formula; theory; remark; mass density ρm [g/cm^3]
amorphous Ge35Sb17S48; ML-r²SCAN+rVV10; a learned potential made the glass; 3.97
a-Ti45Ge55 (at.%); ML-r²SCAN; a learned potential made the glass; 5.71
a-(Al2O3)0.299(HfO2)0.39(SiO2)0.312; ML-r²SCAN+rVV10; a learned potential made the glass; 5.06
a-Al0.49Y0.42Si0.09O0.62N0.62; ML-r²SCAN+rVV10; a learned potential made the glass; 4.09
a-In2O3–ZnO–SnO2 (25.8 mol% In2O3, 50.3 mol% ZnO, 23.9 mol% SnO2); ML-r²SCAN+rVV10; a learned potential made the glass; 6.44
a-(B2O3)0.739(BaO)0.261; ML-r²SCAN+rVV10; a learned potential made the glass; 2.88
a-(TiO2)0.653(ZnO)0.295(Nb2O5)0.053; ML-r²SCAN+rVV10; a learned potential made the glass; 4.42
amorphous Ge38Ga19Sb7Te36; ML-r²SCAN+rVV10; a learned potential made the glass; 5.45
a-(La2O3)0.375(SiO2)0.529(B2O3)0.096; ML-r²SCAN+rVV10; a learned potential made the glass; 4.74
a-Si0.53Ca0.47O1.15N0.25; ML-r²SCAN+rVV10; a learned potential made the glass; 2.86
amorphous Hf35Co29Al28Zr8 oxide; ML-r²SCAN+rVV10; a learned potential made the glass; 6.69
a-(Ta2O5)0.605(BaO)0.319(La2O3)0.076; ML-r²SCAN+rVV10; a learned potential made the glass; 7.20
a-(HfO2)0.895(Ta2O5)0.055(Al2O3)0.05; ML-r²SCAN+rVV10; a learned potential made the glass; 8.97
a-Ge37Te36S27 (at.%); ML-r²SCAN+rVV10; a learned potential made the glass; 4.49
a-(La2O3)0.672(TiO2)0.276(Nb2O5)0.052; ML-r²SCAN+rVV10; a learned potential made the glass; 5.90
a-Si0.47Y0.45Al0.08O0.69N0.69; ML-r²SCAN+rVV10; a learned potential made the glass; 4.09